Estimates from a network trained on simulations for possibly hypothetical materials (not simulated directly):

[ML-r2SCAN+rVV10 with HSE06 band edges] Ru7B3(0001) (P63mc)/GeSe(100) (Pnma) Schottky contact (remark: this method failed a lab check): n-type barrier height = 0.46 eV
[ML-r2SCAN+rVV10 with HSE06 band edges] TbZn(110) (Pm-3m)/YF3(010) (Pnma) Schottky contact (remark: this method failed a lab check; 4f levels left out): n-type barrier height = 2.67 eV
[ML-r2SCAN+rVV10 with HSE06 band edges] Re(0001) (P63/mmc)/InGa3N4(010) (Cm) [wurtzite (11-20)] Schottky contact (remark: this method failed a lab check): n-type barrier height = 0.16 eV
[ML-r2SCAN+rVV10 with HSE06 band edges] I4/mmm In(001) on Pnma SrV2O6(001) (remark: this method failed a lab check): n-type barrier height = 0.55 eV
[ML-r2SCAN+rVV10 with HSE06 band edges] Fd-3m HfMo2(111) on F-43m AlSb(111)B (remark: this method failed a lab check): n-type barrier height = 1.01 eV
[ML-r2SCAN+rVV10 with HSE06 band edges] In(001) (I4/mmm)/SnF4(001) (I4/mmm) Schottky contact, coincidence cell 2 (remark: this method failed a lab check): n-type barrier height = 0.00 eV
[ML-r2SCAN+rVV10 with HSE06 band edges] Cu(111) (Fm-3m)/K3OI(100) (Pm-3m) Schottky contact (remark: this method failed a lab check): n-type barrier height = 0.41 eV
[ML-r2SCAN+rVV10 with HSE06 band edges] Hf(0001) (P63/mmc)/MgPSe3(0001) (R-3) Schottky contact (remark: this method failed a lab check): n-type barrier height = 1.77 eV